Surrogate-model predictions for real and hypothetical materials.

ML-r2SCAN with HSE06 band edges predicts that ZrNi2Si2 on Si(111), with segregated F (remark: this method failed a lab check) has an electron barrier of 0.45 eV.